Zr3TeO8 (Pc) | ML-DFT (r2SCAN) (remark: without LO-TO splitting) | highest Γ-point phonon frequency 771 cm-1
double perovskite LiLa₂TaO₆ | ML-r2SCAN+U (remark: without LO-TO splitting) | highest Γ-point phonon frequency 738 cm-1
ZrTi2O6 (Cm) | ML-r2SCAN+U (remark: without LO-TO splitting) | highest Γ-point phonon frequency 831 cm-1
ZnCo₂F₆ (Cc) | ML-r2SCAN+U (remark: without LO-TO splitting) | highest Γ-point phonon frequency 504 cm-1
Cd₂HfTiAs₄ (P2/m) | ML-DFT (r2SCAN) (remark: without LO-TO splitting) | highest Γ-point phonon frequency 244 cm-1
Li₃La₅Ti₆V₂O₂₆ (P2) | ML-r2SCANh (remark: without LO-TO splitting) | highest Γ-point phonon frequency 937 cm-1
In₃As₂Te (R3) | ML-r2SCAN+rVV10 (remark: without LO-TO splitting) | highest Γ-point phonon frequency 205 cm-1
LaYCu4 (Immm) | ML-DFT (r2SCAN) (remark: without LO-TO splitting) | highest Γ-point phonon frequency 204 cm-1
InAl₂TiO₆ (P6₃/m) | ML-r2SCAN+U+rVV10 (remark: without LO-TO splitting) | highest Γ-point phonon frequency 851 cm-1
TaGa3 (I4/mmm) | ML-DFT (r2SCAN) (remark: without LO-TO splitting) | highest Γ-point phonon frequency 237 cm-1
Lu2O2(CN2) (P-3m1) | ML-DFT (r2SCAN) (remark: without LO-TO splitting) | highest Γ-point phonon frequency 2201 cm-1
Sr₂LaScO₅ (Pm) | ML-DFT (r2SCAN) (remark: without LO-TO splitting) | highest Γ-point phonon frequency 633 cm-1
Al₂In₂Ag₂Sn₂S₁₁ (C2/c) | ML-r2SCAN+rVV10 (remark: without LO-TO splitting) | highest Γ-point phonon frequency 453 cm-1
anti-PbCl2-type Cs₂S | ML-r2SCAN+rVV10 (remark: without LO-TO splitting) | highest Γ-point phonon frequency 181 cm-1
RbAuI3 (C2/m) | ML-r2SCAN+rVV10 (remark: without LO-TO splitting) | highest Γ-point phonon frequency 187 cm-1
Tb (P6₃/mmc) | ML-DFT (r2SCAN) (remark: without LO-TO splitting) | highest Γ-point phonon frequency 107 cm-1